## Na(110) contact to SrHBr(001)
ML-r²SCAN+rVV10 with HSE06 band edges results
remark: this method failed a lab check
electron barrier: 0.5 eV

## SrNi2O3 in Cmc2_1
ML-HSE06 results
static dielectric constant: 11

## HgBeTe2 in P3m1, tellurium antisite on the beryllium site (Te_Be)
ML-HSE06 results
remark: further charges may be stable
transition level above valence band (+1/0): 0.2 eV

## Ge0.76Ga0.24O0.75N0.75 glass
ML-r²SCAN+rVV10 results
remark: a learned potential made the glass
Young's modulus: 106 GPa

## amorphous Fe36Lu29Hf28Co7 oxynitride with 29% N
ML-r²SCAN with HSE06's shift results
remark: a learned potential made the glass; this method failed a lab check
predicted Tauc gap: 3.4 eV

## Y3Sb3Ga8 in C2/m
ML-r²SCAN results
shear modulus: 27 GPa

## Se78As14S8 glass
ML-r²SCAN+D3 results
remark: a learned potential made the glass
formation energy: 0.1 eV/atom

## HgCdZn2S4 in Pbca, (210) surface
ML-r²SCAN results
surface energy: 0.4 J/m²